Estimates, from a fitted model

# ML-estimated elastic constant C12 [GPa]; ML-estimated Debye temperature Θ_D [K]; ML-estimated formation enthalpy [eV/atom]
Zn2Ge: 46.7 321 -0.04
C2O7Yb2: 48.3 427 -2.7
Sn0.75Ge0.25: 33.7 229 0.00
Ir0.17Re0.83: 266 417 -0.17
Zr3N: 102 338 -1.1
Ti0.46F0.54: 55 424 -2.4
Ba5Ti4O13: 98 385 -3.4
Fe2.925Ca0.081Mg0.069Al1.9Si0.9Ge2.1O12: 116 635 -2.4
F2: 3.57 157 -0.22
Sr(AsO3)2: 115 492 -2.1
RhAuP: 133 248 -0.39
Ag0.67In0.33: 68 201 -0.05
Fe0.34Mn0.66: 76 444 -0.04
CdCoPd: 103 250 -0.12
Fe0.07Ni0.93 (Fm-3m, cubic): 147 463 -0.04
Cs0.97Rb0.03Cl: 9.1 170 -2.3
Tl4IrS4 (I4/m, tetragonal): 19.9 139 -0.36
Nb0.5Hf4.5Ge0.16Sn3: 85 260 -0.55
KLiSeO4: 22.8 312 -1.7
K3Cd2BF10: 26.9 270 -2.9
Ba0.0032Ca0.0778Mg0.069Al1.9Fe2.925Si3O12: 111 713 -2.8
Rb2TeO0.46Br5.54: 10.2 128 -1.2
KC11.85N0.15: 68 640 0.00
LiCdF3: 48.1 361 -2.7